Calculated results with some random noise added

approximate HSE06 gives Ga in place of one As atom in zinc-blende GaAs an energy of the 0/-1 transition below the conduction band bottom of 0.93 eV.